These notes report only estimates from a machine-learned model of what the named methods would give, not calculations or measurements. Some random noise has been added.

The estimated r2SCAN prediction for the energy of segregation (dopant at the optimal interface site minus dopant in the semiconductor) of sulfur on the Si sublattice placed at the ErSi-on-SiGe(100) interface (remark: an idealized interface) is -4.83 eV.
Our estimated r2SCAN estimate of the segregation energy (negative when the best interface site is more stable than a site inside the semiconductor) for an extra vanadium atom between lattice sites at the interface between Pt3Si and SiGe(100) (remark: an idealized interface) is -2.1 eV.
The estimated r2SCAN number for the bulk-to-interface transfer energy (dopant energy at the best interface site minus that in the semiconductor) of a single tin atom replacing Ge placed at the V3Ir-on-Ge(100) interface (remark: an idealized interface) is -0.56 eV.
For a system consisting of a single oxygen interstitial at the boundary between Si(111) and a film of CaGe2 (CaSi2 type) (remark: an idealized interface), the estimated r2SCAN interface segregation energy (lowest-energy interface site minus semiconductor bulk site) is about -2.3 eV.
We consider bismuth at a site normally held by Si at the interface between Be (hcp) and Si(110) (remark: an idealized interface), for which the estimated r2SCAN segregation energy (minimum dopant energy over interface sites minus its energy within the semiconductor) is -0.9 eV.
